The numbers that follow are not calculations or measurements: all are machine-learned estimates of what the specified method would give. Some random noise has been added.

Note on a single Ag interstitial at the interface of Si(001) with an overlayer of amorphous Si0.9Ge0.1O2 (remark: an idealized interface; a learned potential made the glass): segregation energy (negative when the best interface site is more stable than a site inside the semiconductor) with ML-predicted r2SCAN is -2.6 eV.
Property: dopant segregation energy (positive if the dopant prefers the semiconductor interior to every interface site); system: the S_Si substitutional defect at an interface site in the Ca/Si(110) stack (remark: an idealized interface); ML-predicted r2SCAN value: -2.6 eV.
For the Sn_Si substitutional defect at the boundary between Si(001) and a film of amorphous Y2O3 (remark: an idealized interface; a learned potential made the glass), ML-predicted r2SCAN gives the minimum segregation energy (interface minus semiconductor interior, at the most favourable site) as -0.4 eV.
In the ML-predicted r2SCAN description of S at a site normally held by Si at the Si(001) face beneath a layer of amorphous ErLaO3 (remark: an idealized interface; a learned potential made the glass), the segregation energy (best interface site versus semiconductor bulk, negative values favour pile-up) is -1.5 eV.
Next is an interface between HfGa3 (relaxed from COD 1522705) and Si(110) containing one Pd atom in an interstitial position (remark: an idealized interface), where ML-predicted r2SCAN puts the segregation energy (final minus initial energy as the dopant leaves the semiconductor interior for the best interface site) at -1.5 eV.
The short answer is that the ML-predicted r2SCAN segregation energy (minimum dopant energy over interface sites minus its energy within the semiconductor) for one Ti atom in an interstitial position at an interface site in the PdGa (relaxed from COD 8103055)/Si(111) stack (remark: an idealized interface) is about -1.68 eV.
The ML-predicted r2SCAN functional places the energy of segregation (dopant at the optimal interface site minus dopant in the semiconductor) for the Na_i defect at the Si(001) face beneath a layer of amorphous Zr0.9Al0.1O1.95 (remark: an idealized interface; a learned potential made the glass) at -3.0 eV.
Going by ML-predicted r2SCAN, the interface segregation energy (referenced to the dopant inside the semiconductor, negative if the best interface site attracts it) for S on a host lattice site located at the Si(111)/LaH2 boundary (remark: an idealized interface) should be about -1.67 eV.
This section concerns substitutional S on the Si site at the Nb (bcc)/Si(110) interface (remark: an idealized interface), whose dopant segregation energy (best interface site relative to the semiconductor interior, negative if the interface is preferred) in ML-predicted r2SCAN is -2.9 eV.
For the Zn_Si substitutional defect located at the Si(001)/Cu3Se2 boundary (remark: an idealized interface), the segregation energy (dopant energy at the best interface site minus that inside the semiconductor) expected from ML-predicted r2SCAN is about -1.2 eV.
Modelling Lu (hcp) on Si(111) with an interstitial Mn atom at the interface (remark: an idealized interface) with ML-predicted r2SCAN, one finds that the bulk-to-interface segregation energy is about -2.4 eV.
Applied to interstitial H placed at the Zn-on-Si(111) interface (remark: an idealized interface), ML-predicted r2SCAN gives the best-site segregation energy (interface minus semiconductor interior) as about -1.0 eV.
For a system consisting of B at a site normally held by Si at the interface between Zr5Ge3 and Si(111) (remark: an idealized interface), the ML-predicted r2SCAN energy of segregation (dopant at the optimal interface site minus dopant in the semiconductor) is about -1.08 eV.
